{"compound": "rhombohedral As6 Ge1 Hg7 P6 Tc1", "space_group": "R3", "method": "ML-HSE06", "estimated energy gap [eV]": 0.05}
{"compound": "triclinic Ge1 Na4 S4", "space_group": "P-1", "method": "ML-HSE06", "estimated energy gap [eV]": 3.68}
{"compound": "tetragonal Ca2 O1 Te1", "space_group": "P4/nmm", "method": "ML-HSE06", "estimated energy gap [eV]": 2.74}
{"compound": "C4H4BrKN2O3", "space_group": "P21/c", "method": "ML-HSE06", "estimated energy gap [eV]": 4.46}